Predictions of a model fitted to DFT for known or invented materials (not calculations)

ML-DFT (r2SCAN) run on a-Al2O3 with an AuSb overlayer (remark: a learned potential made the glass; this method failed a lab check) finished: effective work function = 4.58 eV
ML-DFT (r2SCAN) run on a-Al2O3 with a MnW overlayer (remark: a learned potential made the glass; this method failed a lab check) finished: effective work function = 4.11 eV
ML-DFT (r2SCAN) run on a-HfSiO4 with a crystalline Re3Ru overlayer (remark: a learned potential made the glass; this method failed a lab check) finished: effective work function = 4.70 eV
ML-DFT (r2SCAN) run on a-ZrO2 with an AgZn overlayer (remark: a learned potential made the glass; this method failed a lab check) finished: effective work function = 3.92 eV
ML-DFT (r2SCAN) run on crystalline Ir3V on amorphous HfSiO4 with 4.5 O/nm² between them (remark: a learned potential made the glass; this method failed a lab check) finished: effective work function = 5.53 eV
ML-DFT (r2SCAN) run on a-ZrO2 with a largely disordered Cu3Zr overlayer (remark: a learned potential made the glass; this method failed a lab check) finished: effective work function = 3.71 eV
ML-DFT (r2SCAN) run on a-HfO2 with a Pt3Rh overlayer (remark: a learned potential made the glass; this method failed a lab check) finished: effective work function = 5.06 eV
ML-DFT (r2SCAN) run on a-Al2O3 with a Cd3Ti overlayer, interfacial oxygen 2 nm⁻² (remark: a learned potential made the glass; this method failed a lab check) finished: effective work function = 3.99 eV
ML-DFT (r2SCAN) run on a-Al2O3 with a ScPt overlayer (remark: a learned potential made the glass; this method failed a lab check) finished: effective work function = 3.70 eV
ML-DFT (r2SCAN) run on a-Al2O3 with a Ta3Al overlayer (remark: a learned potential made the glass; this method failed a lab check) finished: effective work function = 3.80 eV
ML-DFT (r2SCAN) run on a-Al2O3 with a Zn3Hf overlayer (remark: a learned potential made the glass; this method failed a lab check) finished: effective work function = 3.79 eV
ML-DFT (r2SCAN) run on a-Al2O3 with a crystalline V3PdN4 overlayer (remark: a learned potential made the glass; this method failed a lab check) finished: effective work function = 4.14 eV
ML-DFT (r2SCAN) run on a-HfO2 with an Al3Si overlayer, interfacial oxygen 7 nm⁻² (remark: a learned potential made the glass; this method failed a lab check) finished: effective work function = 3.52 eV
ML-DFT (r2SCAN) run on a-ZrO2 with a Zn3Ti overlayer (remark: a learned potential made the glass; this method failed a lab check) finished: effective work function = 3.85 eV
ML-DFT (r2SCAN) run on a-ZrO2 with an AuLa overlayer, interfacial oxygen 4.5 nm⁻² (remark: a learned potential made the glass; this method failed a lab check) finished: effective work function = 3.58 eV
ML-DFT (r2SCAN) run on a-HfSiO4 with a Sr3W overlayer, interfacial oxygen 2 nm⁻² (remark: a learned potential made the glass; this method failed a lab check) finished: effective work function = 3.66 eV
ML-DFT (r2SCAN) run on a-ZrO2 with a crystalline AuTc overlayer (remark: a learned potential made the glass; this method failed a lab check) finished: effective work function = 4.49 eV
ML-DFT (r2SCAN) run on a-HfO2 with a crystalline NbAlN2 overlayer (remark: a learned potential made the glass; this method failed a lab check) finished: effective work function = 3.92 eV
ML-DFT (r2SCAN) run on Zn3Pd on amorphous ZrO2 (remark: a learned potential made the glass; this method failed a lab check) finished: effective work function = 3.93 eV
ML-DFT (r2SCAN) run on a-ZrO2 with a V3Hf overlayer, interfacial oxygen 2 nm⁻² (remark: a learned potential made the glass; this method failed a lab check) finished: effective work function = 3.68 eV
ML-DFT (r2SCAN) run on a-HfO2 with a Pb3Ta overlayer, interfacial oxygen 2 nm⁻² (remark: a learned potential made the glass; this method failed a lab check) finished: effective work function = 4.32 eV
ML-DFT (r2SCAN) run on a-HfO2 with a largely disordered Zr3Ba overlayer (remark: a learned potential made the glass; this method failed a lab check) finished: effective work function = 3.30 eV
ML-DFT (r2SCAN) run on a-ZrO2 with a largely disordered CaZr overlayer (remark: a learned potential made the glass; this method failed a lab check) finished: effective work function = 3.52 eV
ML-DFT (r2SCAN) run on a-HfO2 with a largely disordered NiPd overlayer (remark: a learned potential made the glass; this method failed a lab check) finished: effective work function = 4.77 eV
ML-DFT (r2SCAN) run on a-HfSiO4 with a Ca3Ir overlayer, interfacial oxygen 4.5 nm⁻² (remark: a learned potential made the glass; this method failed a lab check) finished: effective work function = 3.75 eV
ML-DFT (r2SCAN) run on HfCu on amorphous Al2O3 (remark: a learned potential made the glass; this method failed a lab check) finished: effective work function = 3.75 eV
ML-DFT (r2SCAN) run on crystalline NbTaN2 on amorphous HfSiO4 (remark: a learned potential made the glass; this method failed a lab check) finished: effective work function = 4.91 eV
ML-DFT (r2SCAN) run on LaRe on amorphous HfO2 (remark: a learned potential made the glass; this method failed a lab check) finished: effective work function = 3.30 eV
ML-DFT (r2SCAN) run on a-HfO2 with a largely disordered ReLa overlayer, interfacial oxygen 4.5 nm⁻² (remark: a learned potential made the glass; this method failed a lab check) finished: effective work function = 3.31 eV
ML-DFT (r2SCAN) run on a-HfSiO4 with a largely disordered Ni3Al overlayer, interfacial oxygen 4.5 nm⁻² (remark: a learned potential made the glass; this method failed a lab check) finished: effective work function = 5.05 eV
ML-DFT (r2SCAN) run on a-HfSiO4 with an Ir3Ti overlayer (remark: a learned potential made the glass; this method failed a lab check) finished: effective work function = 4.71 eV
ML-DFT (r2SCAN) run on a-HfO2 with a Zn3Hf overlayer, interfacial oxygen 7 nm⁻² (remark: a learned potential made the glass; this method failed a lab check) finished: effective work function = 4.06 eV